Learned estimates of DFT results (not first-principles results):

amorphous Hf0.6La0.4O1.8 on InAs was studied in ML-r2SCAN with hybrid band edges (remark: a learned potential made the glass; this method failed a lab check), where its conduction band offset (CBO, Hf0.6La0.4O1.8 minus InAs) equals 3.43 eV.
amorphous Ge0.7Ti0.3O2 on GaN was studied in ML-r2SCAN with hybrid band edges (remark: a learned potential made the glass; this method failed a lab check), where its conduction band offset (CBO, Ge0.7Ti0.3O2 minus GaN) equals 1.35 eV.